Surrogate-model predictions

Crystal & Method & Remark & Work of separation [J/m²] \\
\hline
Sb(0001)/ZnF$_2$(100) (rutile type) interface & ML-r²SCAN+rVV10 & this method has passed no lab check, and failed one on pairs that react & 0.27 \\
YSe(100) (Fm$\bar{3}$m) on LaN(100) (Fm$\bar{3}$m) & ML-r²SCAN+rVV10 & this method failed a lab check: work of separation & 0.92 \\
CuZn(110)/Bi$_2$O$_3$(010) (bismite type) interface & ML-r²SCAN+rVV10 & this method failed a lab check: a work of adhesion's change between two substrates & 0.63 \\
Pt$_3$Ge(101) (I4/mcm) on SiO$_2$(10$\bar{1}$0) (P3$_2$21) & ML-r²SCAN+rVV10 & this method failed a lab check: work of separation & 2.11 \\
TiAl$_3$(001) (I4/mmm) on Sb(0001) (R$\bar{3}$m) & ML-r²SCAN+rVV10 & - & 1.58 \\
Zn(0001) on SrO-ended SrTiO3(001) (cubic perovskite structure) & ML-r²SCAN+rVV10 & this method failed a lab check: a work of adhesion's change between two substrates & 0.66 \\
ScAl$_3$C$_3$(0001) (P6$_3$/mmc) on BAs(111)B (F$\bar{4}$3m) & ML-r²SCAN+rVV10 & - & 3.28 \\
ThCu$_2$P$_2$(0001) (P$\bar{3}$m1) on Li$_2$S(111) (Fm$\bar{3}$m) & ML-r²SCAN+rVV10 & - & 1.08 \\
ScPd$_3$(111) (Pm$\bar{3}$m) on CaMg$_2$Sb$_2$(0001) (P$\bar{3}$m1) & ML-r²SCAN+rVV10 & this method failed a lab check: work of separation & 1.76 \\
V$_2$B$_3$(111) (Cmcm) on YSi(010) (Cmcm) & ML-r²SCAN+rVV10 & - & 2.4 \\
CaO(100) (Fm$\bar{3}$m) on K$_2$PdCl$_4$(001) (P4/mmm) & ML-r²SCAN+rVV10 & - & 0.4 \\
ZrTe(11$\bar{2}$0) (P$\bar{6}$m2) on NiSi$_2$(111) (Fm$\bar{3}$m) & ML-r²SCAN+rVV10 & - & 1.97 \\